Calculated results with some random noise added

C (Fd-3m), Al on C's site next to B on C's site by approximate HSE06 hybrid DFT → (+1/0) thermodynamic transition level above the valence band edge 0.23 eV
Si (Fd-3m), W migration by the interstitial mechanism, diamond-cubic, charge +1, unpaired electrons: 1 by approximate r2SCAN meta-GGA (remark: If the spin changes on the way, to 3 unpaired electrons, the barrier in r2SCAN could be as low as 2.05 eV; If the spin changes on the way, to 3 unpaired electrons, the barrier in HSE06 could be as low as 1.92 eV) → migration barrier for 3D diffusion 2.24 eV
β-Si3N4, complex of a Mg-for-Si substitution and an O-for-N substitution (Mg(Si)–O(N)) by approximate HSE06 hybrid DFT → pair binding energy ((Mg(Si)–O(N))[0] from Mg(Si)[−1] + O(N)[+1], energy released on pairing) 1.92 eV
baddeleyite (ZrO2), complex of a Mg-for-Zr substitution and an Y-for-Zr substitution (Mg(Zr)–Y(Zr)) by approximate HSE06 hybrid DFT (remark: the host may rearrange around Mg_Zr–Y_Zr(+1); the host may rearrange around Mg_Zr(+1)) → pair binding energy ((Mg(Zr)–Y(Zr))[+1] from Mg(Zr)[+1] + Y(Zr)[0], energy released on pairing) 0.92 eV
rutile (TiO2), Ga-for-Ti substitution (Ga(Ti)) by approximate HSE06 hybrid DFT (remark: sensitive to the host's soft mode) → (+1/0) thermodynamic transition level above the valence band edge 0.22 eV
zinc-blende CdTe (No. 216), complex of a P-for-Te substitution and a P-for-Te substitution (P(Te)–P(Te)) by approximate HSE06 hybrid DFT (remark: a lower state of P_Te–P_Te(+1) may be missing) → (+1/−2) thermodynamic transition level above the valence band edge 0.73 eV
diamond-cubic Ge (No. 227), In–vacancy pair (In(Ge)–Va(Ge)) by approximate HSE06 hybrid DFT → (−1/−2) thermodynamic transition level above the valence band edge 0.83 eV
2H-WSe2, complex of an O-for-Se substitution and a vacant W site (O(Se)–Va(W)) by approximate HSE06 hybrid DFT → pair binding energy ((O(Se)–Va(W))[−3] from O(Se)[0] + Va(W)[−3], energy released on pairing) 0.57 eV
zinc-blende ZnTe, complex of an Al-for-Zn substitution and an Al-for-Zn substitution (Al(Zn)–Al(Zn)) by approximate HSE06 hybrid DFT → (+2/0) thermodynamic transition level below the conduction band edge 0.55 eV
2H-AlN, complex of a Be-for-Al substitution and a Ca-for-Al substitution (Be(Al)–Ca(Al)) by approximate HSE06 hybrid DFT → pair binding energy (Fermi level in the middle of the gap, energy released on pairing) -0.4 eV
3C-SiC (F-43m), B on C's site next to O on C's site by approximate HSE06 hybrid DFT → pair binding energy (neutral pair from neutral constituents, energy released on pairing) 2.63 eV
α-Al2O3, complex of a La-for-Al substitution and a Ti-for-Al substitution (La(Al)–Ti(Al)) by approximate HSE06 hybrid DFT → pair binding energy (Fermi level at the valence band maximum, energy released on pairing) -0.38 eV
molybdenite (MoS2) (No. 194), interstitial H (H(i)) by approximate HSE06 hybrid DFT → (0/−1) thermodynamic transition level above the valence band edge 1.52 eV
monoclinic HfO2 (No. 14), complex of a Ba-for-Hf substitution and a W-for-Hf substitution (Ba(Hf)–W(Hf)) by approximate HSE06 hybrid DFT (remark: some electrons of Ba_Hf–W_Hf(-3) may be the host's own) → (−2/−3) thermodynamic transition level above the valence band edge 5.26 eV
ZB InP, complex of a Be-for-In substitution and antisite P on the In sublattice (Be(In)–P(In)) by approximate HSE06 hybrid DFT → (+1/0) thermodynamic transition level above the valence band edge 1.09 eV
wurtzite GaN, complex of a vacant Ga site and interstitial F (Va(Ga)–F(i)) by approximate HSE06 hybrid DFT (remark: v_Ga–F_i(-4) may not be converged; v_Ga–F_i can rearrange into a lower defect; F_i can rearrange into a lower defect) → pair binding energy ((Va(Ga)–F(i))[−4] from Va(Ga)[−3] + F(i)[−1], energy released on pairing) -0.24 eV
hexagonal La2O3 (P-3m1), Al on La's site next to Al on La's site by approximate HSE06 hybrid DFT (remark: some electrons of Al_La–Al_La(-2) may be the host's own) → (0/−2) thermodynamic transition level above the valence band edge 5.15 eV
InGaZnO4 (P2/m), Li on Zn's site next to Sn on Ga's site, an ordered alloy by approximate HSE06 hybrid DFT → (+1/0) thermodynamic transition level below the conduction band edge 2.29 eV
zircon-type ZrSiO4, complex of a N-for-O substitution and a N-for-O substitution (N(O)–N(O)) by approximate HSE06 hybrid DFT → pair binding energy ((N(O)–N(O))[0] from N(O)[0] + N(O)[0], energy released on pairing) 1.59 eV
ordered Hf0.5Zr0.5O2 (No. 7), Cr diffusing interstitially, ordered ferroelectric, q = 0, unpaired electrons: 2 by approximate r2SCAN meta-GGA (remark: If the spin changes on the way, to 4 unpaired electrons, the barrier in r2SCAN could be as low as 1.94 eV; If the spin changes on the way, to 4 unpaired electrons, the barrier in HSE06 could be as low as 1.79 eV) → energy barrier for migration along [1 0 0] 2.39 eV
α-quartz SiO2, complex of a S-for-O substitution and a S-for-O substitution (S(O)–S(O)) by approximate HSE06 hybrid DFT → (+1/0) thermodynamic transition level above the valence band edge 2.4 eV
monoclinic Ga2O3, complex of a C-for-O substitution and a Hf-for-Ga substitution (C(O)–Hf(Ga)) by approximate HSE06 hybrid DFT → pair binding energy ((C(O)–Hf(Ga))[−1] from C(O)[−2] + Hf(Ga)[+1], energy released on pairing) 0.89 eV
bixbyite Y2O3, complex of a Hf-for-Y substitution and a Hf-for-Y substitution (Hf(Y)–Hf(Y)) by approximate HSE06 hybrid DFT → (+2/+1) thermodynamic transition level above the valence band edge 4.57 eV
periclase (MgO), complex of a F-for-O substitution and a Ti-for-Mg substitution (F(O)–Ti(Mg)) by approximate HSE06 hybrid DFT → (+2/+1) thermodynamic transition level above the valence band edge 3.98 eV